Q: What does ML-r2SCAN give for a scandium arsenide/aluminum arsenide (001) Schottky junction?
A: The interface energy is 1.1 J/m².

Q: What does ML-r2SCAN give for a ZrNi2Ga/gallium arsenide (110) Schottky junction?
A: The interface energy is 0.5 J/m².

Q: What does ML-r2SCAN give for a Zr3Ir/cadmium selenide (0001) Schottky junction?
A: The interface energy is -0.8 J/m².

Q: What does ML-r2SCAN give for a rhodium/AlGaN2(0001) Schottky junction?
A: The interface energy is 1.0 J/m².

Q: What does ML-r2SCAN give for a TiFe/germanium(110) Schottky junction?
A: The interface energy is 0.7 J/m².

Task: estimate the ML-r2SCAN result for a vanadium/6H-SiC(000-1) Schottky junction.
Answer: interface energy 0.7 J/m²

Task: estimate the ML-r2SCAN result for W2B on diamond(001).
Answer: interface energy 4.5 J/m²

Task: estimate the ML-r2SCAN result for a trimolybdenum silicide/zinc telluride (001) Schottky junction.
Answer: interface energy 1.7 J/m²

Q: What does ML-r2SCAN give for NbS on AlAs(001)?
A: The interface energy is 0.2 J/m².

Q: What does ML-r2SCAN give for a titanium diboride/gallium arsenide (110) Schottky junction?
A: The interface energy is 2.1 J/m².

Q: What does ML-r2SCAN give for a Pd5B2/β-Ga2O3(-201) Schottky junction?
A: The interface energy is 1.2 J/m².

Task: estimate the ML-r2SCAN result for a PtGa2/6H-SiC(0001) Schottky junction.
Answer: interface energy 1.6 J/m²

Task: estimate the ML-r2SCAN result for a ScSn2/silicon(001) Schottky junction, with segregated C.
Answer: interface energy 0.8 J/m²

Q: What does ML-r2SCAN give for an YGa6/AlGaAs2(001) Schottky junction?
A: The interface energy is 0.1 J/m².

Q: What does ML-r2SCAN give for an erbium dihydride/zinc selenide (110) Schottky junction?
A: The interface energy is -0.7 J/m².

Q: What does ML-r2SCAN give for an osmium dioxide/AlGaN2(0001) Schottky junction?
A: The interface energy is -2.2 J/m².

Q: What does ML-r2SCAN give for a niobium monoboride/O-terminated diamond(110) Schottky junction?
A: The interface energy is -1.8 J/m².

Q: What does ML-r2SCAN give for a TaPd3/CdZnTe2(001) Schottky junction?
A: The interface energy is 0.7 J/m².

Task: estimate the ML-r2SCAN result for a La5Si3/Cd2SeTe(001) Schottky junction.
Answer: interface energy -1.9 J/m²

Q: What does ML-r2SCAN give for a palladium monogermanide/zinc telluride (001) Schottky junction?
A: The interface energy is 0.9 J/m².

Task: estimate the ML-r2SCAN result for Hf2Ni on O-terminated diamond(001).
Answer: interface energy -5.8 J/m²

Task: estimate the ML-r2SCAN result for a CoGa3/beryllium telluride (110) Schottky junction.
Answer: interface energy 0.9 J/m²

Q: What does ML-r2SCAN give for an Au2Ga/silicon(111) Schottky junction?
A: The interface energy is 0.3 J/m².

Task: estimate the ML-r2SCAN result for a hafnium monosilicide/aluminum arsenide (110) Schottky junction.
Answer: interface energy 1.2 J/m²